Approximate values: calculated results with some random noise added.

The predicted unrelaxed work of separation for crystalline WZrN2 on amorphous Al2O3 with 2 O/nm² between them (remark: a learned potential made the glass), using approximate r2SCAN, is 1.89 J/m².
This section concerns largely disordered CuTi on amorphous HfO2 with 4.5 O/nm² between them (remark: a learned potential made the glass), whose unrelaxed work of separation in approximate r2SCAN is about 3.47 J/m².
Estimated unrelaxed work of separation for a-ZrO₂ with an AlNi overlayer (remark: a learned potential made the glass) (approximate r2SCAN): 2.49 J/m².
Within approximate r2SCAN+rVV10, the unrelaxed work of separation for single-layer h-BN contacted by Ti (101̄0) comes to about 1.97 J/m².
The entry for a-HfO₂ with a crystalline Pt₃Mo overlayer, with 7 interfacial O atoms per nm² (remark: a learned potential made the glass) records the approximate r2SCAN unrelaxed work of separation as about 2.67 J/m².
Based on approximate r2SCAN, the unrelaxed work of separation for crystalline AlCr on amorphous HfO2 with 2 O/nm² between them (remark: a learned potential made the glass) is estimated at 3.10 J/m².
The approximate r2SCAN+rVV10 unrelaxed work of separation for single-layer PtSe₂ contacted by Zr (0001) is about 2.52 J/m².
Result for a-HfO₂ with a largely disordered Sc₃Ni overlayer, with 4.5 interfacial O atoms per nm² (remark: a learned potential made the glass), approximate r2SCAN level, unrelaxed work of separation: 3.97 J/m².
For a system consisting of a-HfO₂ with a crystalline Al₃Cr overlayer (remark: a learned potential made the glass), the approximate r2SCAN unrelaxed work of separation is 2.60 J/m².
In the approximate r2SCAN description of a-HfO₂ with an AlCr overlayer (remark: a learned potential made the glass), the unrelaxed work of separation is about 2.3 J/m².
The table lists the approximate r2SCAN unrelaxed work of separation for a-HfO₂ with a crystalline MoTiN₂ overlayer, with 7 interfacial O atoms per nm² (remark: a learned potential made the glass) as about 5.2 J/m².
The approximate r2SCAN unrelaxed work of separation for a-Al₂O₃ with a crystalline TaWN₂ overlayer, with 2 interfacial O atoms per nm² (remark: a learned potential made the glass) is about 1.68 J/m².
Our approximate r2SCAN estimate of the unrelaxed work of separation for a-HfO₂ with a Sc₃Fe overlayer (remark: a learned potential made the glass) is 3.4 J/m².
Note on crystalline TaZrN2 on amorphous ZrO2 with 4.5 O/nm² between them (remark: a learned potential made the glass): unrelaxed work of separation with approximate r2SCAN is 5.2 J/m².
Checked the approximate r2SCAN+rVV10 unrelaxed work of separation for single-layer WSSe (Se side down) contacted by Nb (100) and got 0.9 J/m².
Evaluating the unrelaxed work of separation for single-layer GeS contacted by Cu₃Au (111) with approximate r2SCAN+rVV10 gives 1.26 J/m².
